These calculated values have been blurred a little, so none is exact

| Crystal | Symmetry | Case | Method | Result |
|---|---|---|---|---|
| HfSiO4 | I41/amd | substitutional S on the O sublattice diffusing with a O vacancy carrying total charge +2, zircon-type | approximate HSE06 | hopping barrier for long-range diffusion (in all three dimensions) 2.36 eV |
| Y2O3 | Ia-3 | Pt atom at an interstitial site in charge state 0, bixbyite | approximate r2SCAN | migration barrier (in all three dimensions) 1.11 eV |